Output of a DFT surrogate for possibly hypothetical materials:

Task: estimate the ML-r2SCAN+rVV10 result for Pb (111) on a CaF₂ (111) (fluorite structure) substrate (remark: this method failed a lab check).
Answer: work of separation 0.27 J/m²

Task: estimate the ML-r2SCAN+rVV10 result for Au (001) on a PbO (001) (litharge structure) substrate (remark: this method failed a lab check).
Answer: work of separation 0.77 J/m²

Q: What does ML-r2SCAN+rVV10 give for Mo (110) on an OsO₂ (110) (rutile structure) substrate (remark: this method failed a lab check)?
A: The work of separation is 3.94 J/m².

Task: estimate the ML-r2SCAN+rVV10 result for Pd (001) on a Ti₂N (101) (anti-rutile structure) substrate (remark: this method failed a lab check).
Answer: work of separation 4.18 J/m²

Q: What does ML-r2SCAN+rVV10 give for AgMg (110) on an Y₂SiO₅ (1̄11) (X2 oxyorthosilicate structure) substrate (remark: this method failed a lab check)?
A: The work of separation is 1.09 J/m².

Q: What does ML-r2SCAN+rVV10 give for Ir (111) on a TaN-terminated Ta₂N (101̄1) (ε-Fe2N structure) substrate (remark: this method failed a lab check)?
A: The work of separation is 3.78 J/m².

Task: estimate the ML-r2SCAN+rVV10 result for AgMg (110) on an AlF₃ (112̄0) (rhombohedral trifluoride structure) substrate (remark: this method failed a lab check).
Answer: work of separation 0.48 J/m²

Q: What does ML-r2SCAN+rVV10 give for Pb (111) on a LiYF₄ (112) (scheelite structure) substrate (remark: this method failed a lab check)?
A: The work of separation is 0.26 J/m².

Task: estimate the ML-r2SCAN+rVV10 result for CuPd (110) on a NiGe (011) (MnP structure) substrate (remark: this method failed a lab check).
Answer: work of separation 2.87 J/m²

Q: What does ML-r2SCAN+rVV10 give for Fe (110) on a CaMoO₄ (112) (scheelite structure) substrate (remark: this method failed a lab check)?
A: The work of separation is 1.22 J/m².

Task: estimate the ML-r2SCAN+rVV10 result for Cr(110) on Hf-ended SrHfO3(101) (orthorhombic perovskite structure) (remark: this method failed a lab check).
Answer: work of separation 1.87 J/m²

Task: estimate the ML-r2SCAN+rVV10 result for CoAl(110) on SrHfO3(001) (orthorhombic perovskite structure) (remark: this method failed a lab check).
Answer: work of separation 1.53 J/m²